# Learned estimates of DFT results (not calculations)

1. PbOGe (C2/m): ML-HSE06+D3 estimated bandgap 0.00 eV
2. Pnma Ca2SiO4(010) on Pm-3m NbRh3(110), fit 3: ML-r²SCAN+rVV10 (remark: this method failed a lab check) W_sep 2.02 J/m2
3. Sc4CNS2 (P2/m), (100) surface: ML-BEEF-vdW, on RPBE's structures OH adsorption energy (BEEF-vdW) -1.50 eV
4. KPbSb (P6_3mc): ML-r²SCAN+rVV10 average electron effective mass 0.245 mₑ